Estimated by a model fitted to DFT

[ML-HSE06] ferroelectric orthorhombic HfO2, Na-on-Hf substitution with one F atom in place of a host O atom as its nearest neighbour: complex binding energy with E_F at the conduction band's bottom = 0.42 eV
[ML-estimated HSE06] 4H-SiC, Mg on Si's site next to interstitial Ni: energy gain upon Mg_Si(-1) + Ni_i(0) → Mg_Si–Ni_i(-1) = 1.62 eV
[ML-estimated HSE06] baddeleyite (ZrO2), one Si atom in place of a host Zr atom with the Li_i defect as its nearest neighbour (remark: shallow levels aren't counted): ε(+1/-1) referenced to the valence band edge = 4.55 eV